Machine-learning estimates for possibly hypothetical materials (not calculations)

| crystal | space group | method | incompressibility [GPa] |
|---|---|---|---|
| Ge17C18 | R3 | ML-r²SCAN | 184 |
| Ca4SnBi2 | C2/m | ML-r²SCAN+rVV10 | 34 |
| La5SnTe4 | I4/m, tetragonal | ML-r²SCAN+rVV10 | 58 |
| Cu4CoGa2 | R-3m, rhombohedral | ML-r²SCAN | 141 |
| Li6GdPd3Rh3F27 | Cm, monoclinic | ML-r²SCAN | 57 |
| Ni5Ga6 | Immm | ML-r²SCAN | 156 |
| Th4Si3S | I4/mmm, tetragonal | ML-r²SCAN+rVV10 | 99 |
| Ca8Fe24SnSb3 | C2/m, monoclinic | ML-r²SCAN | 75 |
| SiNbCo6 | P6_3/mmc, hexagonal | ML-r²SCAN | 203 |
| Dy5Y2Mg24P2Ir5 | R-3m, rhombohedral | ML-PBEsol | 60 |
| Ti5O6 | P2/c, monoclinic | ML-r²SCAN+rVV10 | 203 |
| Sr7Ge16ReO32 | Cm, monoclinic | ML-r²SCAN | 68 |